Estimates for ideal, clean interfaces

NbGa3(001) on a BaMg2P2(10-11) substrate by estimated r2SCAN+rVV10 (remark: this method failed a lab check: work of separation) → work of separation 1.09 J/m²
Fm-3m Co2FeGa(111) on Fddd TiSi2(001) by estimated r2SCAN+rVV10 → work of separation 4.48 J/m²
Ba2Nb5O9(001) on a Ca4Sb2O(001) substrate by estimated r2SCAN+rVV10 (remark: this method failed a lab check: work of separation) → work of separation 0.89 J/m²
cubic TaN(100) on an YIr2(111) substrate by estimated r2SCAN+rVV10 → work of separation 2.83 J/m²
Fe2B(101) on a TiB2(10-11) substrate by estimated r2SCAN+rVV10 → work of separation 4.21 J/m²
PbO(001)–Zr(0001) interface by estimated r2SCAN+rVV10 (remark: this method failed a lab check: a work of adhesion's change between two substrates) → work of separation 0.94 J/m²
ErSb(100) on a CaTi2O4(010) substrate by estimated r2SCAN+rVV10 → work of separation 1.49 J/m²
Pb(111) on a CaSO4(100) substrate by estimated r2SCAN+rVV10 (remark: this method failed a lab check: work of separation) → work of separation 0.31 J/m²
Ir(111) on a Zr2Ni(110) substrate by estimated r2SCAN+rVV10 → work of separation 6 J/m²
TiAlN2(001) [rock salt (100)] on an AgLaOS(102) substrate by estimated r2SCAN+rVV10 (remark: this method failed a lab check: work of separation) → work of separation 1.56 J/m²
KInTe2(110) on a KCuO2(010) substrate by estimated r2SCAN+rVV10 → work of separation 0.39 J/m²
P4/mmm NbRu(101) on R-3m PdCoO2(01-12) by estimated r2SCAN+rVV10 → work of separation 3.55 J/m²
bcc W(110) on a Ca4P2O(001) substrate by estimated r2SCAN+rVV10 (remark: this method failed a lab check: work of separation) → work of separation 1.54 J/m²
P42/mnm TiO2(100) on Pnma Mg2SiO4(101) by estimated r2SCAN+rVV10 → work of separation 1.34 J/m²
Pd4Se(110) on a tetragonal YSi2(001) substrate by estimated r2SCAN+rVV10 → work of separation 4.39 J/m²
NbIr(101) on a MgWO4(010) substrate by estimated r2SCAN+rVV10 (remark: this method failed a lab check: work of separation) → work of separation 1.45 J/m²
PdCu3(110) on a MoO3(100) substrate by estimated r2SCAN+rVV10 (remark: this method failed a lab check: work of separation) → work of separation 1.24 J/m²
ScTe(10-10) on a Ru(0001) substrate by estimated r2SCAN+rVV10 → work of separation 1.75 J/m²
MoGe2(101) on an IrGe(011) substrate by estimated r2SCAN+rVV10 → work of separation 3.19 J/m²
R-3c TeO3(0001) on R-3c InF3(11-20) by estimated r2SCAN+rVV10 → work of separation 1.23 J/m²
Li2CeP2(10-11) on a SrMg2As2(0001) substrate by estimated r2SCAN+rVV10 → work of separation 0.93 J/m²
GaP(110) on a ZnSiAs2(110) substrate by estimated r2SCAN+rVV10 → work of separation 1.94 J/m²
Nb2GaC(0001) on a SrCuAs(10-12) substrate by estimated r2SCAN+rVV10 (remark: this method failed a lab check: work of separation) → work of separation 2.57 J/m²
ScB12(110) on a Sr2GeSe4(100) substrate by estimated r2SCAN+rVV10 (remark: this method failed a lab check: work of separation) → work of separation 1.27 J/m²
P4/nmm NdSF(001) on I4/mmm Bi2O2Se(112) by estimated r2SCAN+rVV10 → work of separation 0.51 J/m²
MgTe2(100) on a SrSe(100) substrate by estimated r2SCAN+rVV10 → work of separation 0.32 J/m²
Cmcm ScGe2(010) on Pm-3m ScRh3(110) by estimated r2SCAN+rVV10 → work of separation 4.34 J/m²
P6322 Ni3N(0001) on Fd-3m HfMo2(100) by estimated r2SCAN+rVV10 → work of separation 5.21 J/m²
VP(10-10) on an InGaZnO4(11-20) substrate by estimated r2SCAN+rVV10 (remark: this method failed a lab check: work of separation) → work of separation 1.26 J/m²
P3221 SiO2(10-10) on P-3m1 CaMg2Bi2(0001) by estimated r2SCAN+rVV10 → work of separation 1.8 J/m²
MoSi2(001) on a LaScO3(100) substrate by estimated r2SCAN+rVV10 (remark: this method failed a lab check: work of separation) → work of separation 1.9 J/m²
K(111) on a WSi2(110) substrate by estimated r2SCAN+rVV10 → work of separation 1.25 J/m²